Surrogate-model predictions

Within ML-r²SCAN+rVV10, ScAl₃(100) deposited on CaMg₂Bi₂(0001) (remark: this method failed a lab check: work of separation) is found to have a work of separation of 1.11 J/m².
ZrCoBi(110) deposited on CuScS₂(11-20) was studied in ML-r²SCAN+rVV10, where its work of separation equals 1.37 J/m².
V₃Sn(111) deposited on Pd(111) was studied in ML-r²SCAN+rVV10, where its work of separation equals 4.57 J/m².
monoclinic MoO₂(100) deposited on ZrIr₃(111) was studied in ML-r²SCAN+rVV10, where its work of separation equals 2.58 J/m².